Machine-learning estimates, not calculations

When a vacancy of Ga next to interstitial Li in β-Ga2O3 (space group C2/m) is calculated with ML-estimated HSE06 (remark: shallow levels aren't counted), the transition level above valence band (+1/0) is 1.19 eV.

When the Al_Hf-N_i complex in monoclinic HfO2 (space group P21/c) is calculated with ML-estimated HSE06 (remark: shallow levels aren't counted), the thermodynamic +2/+1 level above the valence band is 1.72 eV.